Machine-learning estimates, not calculations

ML-estimated r2SCAN+rVV10 predicts that WO$_{3}$($\bar{1}$01) with a Li(110) overlayer (remark: this method failed a lab check: a work of adhesion's change between two substrates) has a work of separation of 2.1 J/m².

ML-estimated r2SCAN+rVV10 gives an orthorhombic Ti$_{3}$B$_{4}$(001)/trigonal Er$_{2}$O$_{2}$Se(0001) stack (remark: this method failed a lab check: work of separation) a work of separation of 2.1 J/m².

ML-estimated r2SCAN+rVV10 gives P-3m1 ZrSe2(0001) on Fm-3m Rb2O(100) a work of separation of 0.5 J/m².

ML-estimated r2SCAN+rVV10 gives a rhombohedral SrZrN$_{2}$(10$\bar{1}$4)/cubic SrF$_{2}$(110) stack a work of separation of 0.6 J/m².